Rough figures, taken from calculations and perturbed at random

approximate HSE06 run on m-hafnium dioxide, substitutional indium impurity at the hafnium site adjacent to a substitutional lutetium impurity at the hafnium site (InHf–LuHf) (remark: the host may rearrange around In_Hf–Lu_Hf(0)) finished: transition level (0/-2) above E_v = 1.18 eV